Values estimated by a neural network for real and hypothetical materials (not calculations).

At the ML-r²SCAN+rVV10 level, amorphous Se38As29S33 (remark: a learned potential made the glass) shows a density of 3.66 g/cm³.

According to ML-r²SCAN+rVV10, glassy HfO$_2$-SiO$_2$-Al$_2$O$_3$ (molar ratio 81.7:13.6:4.7) (remark: a learned potential made the glass) has a density of 8.11 g/cm³.

At the ML-r²SCAN+rVV10 level, glassy ZrO$_2$-P$_2$O$_5$-Y$_2$O$_3$ (molar ratio 68.4:25:6.6) (remark: a learned potential made the glass) shows a density of 4.21 g/cm³.

At the ML-DFT (r2SCAN) level, non-crystalline Fe$_{55}$Ga$_{26}$B$_{19}$ (remark: a learned potential made the glass) shows a density of 7.38 g/cm³.

According to ML-DFT (r2SCAN), non-crystalline Fe$_{62}$B$_{23}$Nb$_{15}$ (remark: a learned potential made the glass) has a density of 7.54 g/cm³.

At the ML-r²SCAN+rVV10 level, amorphous Zr65Ni35 oxynitride with 55% N (remark: a learned potential made the glass) shows a density of 5.72 g/cm³.

According to ML-r²SCAN+rVV10, amorphous Zr41Hf35La24 oxide (remark: a learned potential made the glass) has a density of 7.01 g/cm³.

At the ML-r²SCAN+rVV10 level, amorphous Zr51Al28Hf21 oxynitride with 46% N (remark: a learned potential made the glass) shows a density of 6.06 g/cm³.

According to ML-r²SCAN+rVV10, glassy La$_{0.82}$Si$_{0.18}$O$_{1.22}$N$_{0.25}$ (remark: a learned potential made the glass) has a density of 5.84 g/cm³.

At the ML-r²SCAN+rVV10 level, amorphous Si58Co26Zr16 oxide (remark: a learned potential made the glass) shows a density of 3.22 g/cm³.

According to ML-r²SCAN+rVV10, amorphous Zn81Si19 oxide (remark: a learned potential made the glass) has a density of 4.79 g/cm³.

At the ML-r²SCAN+rVV10 level, glassy Ge$_{10}$Se$_{20}$Te$_{70}$ (remark: a learned potential made the glass) shows a density of 5.34 g/cm³.

At the ML-r²SCAN+rVV10 level, glassy La$_2$O$_3$-HfO$_2$ (molar ratio 51.5:48.5) (remark: a learned potential made the glass) shows a density of 7.17 g/cm³.

At the ML-r²SCAN+rVV10 level, glassy Te$_{50}$Ge$_{34}$Se$_9$P$_7$ (remark: a learned potential made the glass) shows a density of 5.15 g/cm³.

According to ML-r²SCAN+rVV10, glassy Se$_{53}$Sn$_{28}$Te$_{19}$ (remark: a learned potential made the glass) has a density of 5.20 g/cm³.

According to ML-r²SCAN+rVV10, glassy Ga$_{50}$Se$_{23}$Y$_{20}$Te$_7$ (remark: a learned potential made the glass) has a density of 5.39 g/cm³.

At the ML-r²SCAN+rVV10 level, amorphous Si50B43Mg7 oxynitride with 26% N (remark: a learned potential made the glass) shows a density of 2.26 g/cm³.

According to ML-DFT (r2SCAN), amorphous Co74Hf26 (remark: a learned potential made the glass) has a density of 11.24 g/cm³.

According to ML-r²SCAN+rVV10, glassy Te$_{44}$S$_{34}$Y$_{18}$Ge$_4$ (remark: a learned potential made the glass) has a density of 4.81 g/cm³.

According to ML-r²SCAN+rVV10, glassy La$_2$O$_3$-Al$_2$O$_3$-ZrO$_2$-Ta$_2$O$_5$ (molar ratio 29.1:27.4:29.1:14.5) (remark: a learned potential made the glass) has a density of 5.77 g/cm³.

According to ML-r²SCAN+rVV10, glassy SiO$_2$-La$_2$O$_3$ (molar ratio 69.3:30.7) (remark: a learned potential made the glass) has a density of 4.53 g/cm³.

According to ML-r²SCAN+rVV10, amorphous Hf74Al22Co4 oxide (remark: a learned potential made the glass) has a density of 8.35 g/cm³.

According to ML-r²SCAN+rVV10, amorphous Te69B31 oxynitride with 19% N (remark: a learned potential made the glass) has a density of 4.86 g/cm³.

According to ML-r²SCAN+rVV10, amorphous Ge62Al38 oxide (remark: a learned potential made the glass) has a density of 3.75 g/cm³.

According to ML-r²SCAN+rVV10, amorphous Ge33In6Te36Se25 (remark: a learned potential made the glass) has a density of 5.16 g/cm³.

According to ML-r²SCAN+rVV10, glassy Te$_{39}$Ge$_{32}$Ag$_{20}$Se$_9$ (remark: a learned potential made the glass) has a density of 6.15 g/cm³.

At the ML-r²SCAN+rVV10 level, glassy SnO$_2$-GeO$_2$-HfO$_2$ (25 mol% GeO$_2$ and 23 mol% HfO$_2$, balance SnO$_2$) (remark: a learned potential made the glass) shows a density of 6.64 g/cm³.

According to ML-r²SCAN+rVV10, glassy Ag$_{34}$Te$_{33}$Se$_{18}$Ge$_{15}$ (remark: a learned potential made the glass) has a density of 6.58 g/cm³.

At the ML-r²SCAN+rVV10 level, glassy Se$_{46}$Te$_{31}$As$_{23}$ (remark: a learned potential made the glass) shows a density of 4.90 g/cm³.

At the ML-r²SCAN+rVV10 level, glassy Ga$_2$O$_3$-Al$_2$O$_3$-Y$_2$O$_3$ (19 mol% Al$_2$O$_3$ and 17 mol% Y$_2$O$_3$, balance Ga$_2$O$_3$) (remark: a learned potential made the glass) shows a density of 4.85 g/cm³.

According to ML-DFT (r2SCAN), non-crystalline Fe$_{35}$Co$_{31}$B$_{30}$Sc$_4$ (remark: a learned potential made the glass) has a density of 7.20 g/cm³.

According to ML-r²SCAN+rVV10, amorphous Si82B18 oxynitride with 63% N (remark: a learned potential made the glass) has a density of 2.70 g/cm³.